Surrogate-model predictions

Within ML-predicted r2SCAN+rVV10, tetragonal MnGa (001) on a chalcopyrite ZnSnSb₂ (100) substrate (remark: this method failed a lab check: work of separation) is found to have a work of separation of 2.14 J/m².
Pbam Ru5Si3(010) on R-3m NaLuS2(0001) was studied in ML-predicted r2SCAN+rVV10 (remark: this method failed a lab check: work of separation), where its work of separation equals 0.79 J/m².
orthorhombic SrZrO₃ (001) on a rhombohedral CsGeI₃ (11-20) substrate was studied in ML-predicted r2SCAN+rVV10, where its work of separation equals 0.95 J/m².
tetragonal Sn (110) on a hexagonal NiAs (10-10) substrate was studied in ML-predicted r2SCAN+rVV10, where its work of separation equals 1.38 J/m².
Within ML-predicted r2SCAN+rVV10, bcc Na (110) on an orthorhombic InGaN₂ (100) [wurtzite (11-20)] substrate (remark: this method failed a lab check: work of separation) is found to have a work of separation of 1.2 J/m².
cubic CeO₂ (110) on an orthorhombic InGaN₂ (100) [wurtzite (11-20)] substrate was studied in ML-predicted r2SCAN+rVV10, where its work of separation equals 1.15 J/m².
Within ML-predicted r2SCAN+rVV10, cubic ZrMo₂ (111) on a fcc Cu (100) substrate is found to have a work of separation of 3.99 J/m².
Within ML-predicted r2SCAN+rVV10, AlB2-type YSi₂ (11-20) on a fcc Al (110) substrate is found to have a work of separation of 1.39 J/m².
hexagonal ZrNi₃ (0001) on an α-MoGe₂ (100) substrate was studied in ML-predicted r2SCAN+rVV10, where its work of separation equals 3.51 J/m².
Within ML-predicted r2SCAN+rVV10, trigonal Co₂AlSi₂ (11-20) on a fcc Pt (111) substrate is found to have a work of separation of 4.25 J/m².
cubic RuAl (100) on a trigonal Co₂AlSi₂ (0001) substrate was studied in ML-predicted r2SCAN+rVV10, where its work of separation equals 5.36 J/m².
Within ML-predicted r2SCAN+rVV10, AlB2-type YSi₂ (11-20) on a monoclinic As₂Te₃ (001) substrate (remark: this method failed a lab check: work of separation) is found to have a work of separation of 0.84 J/m².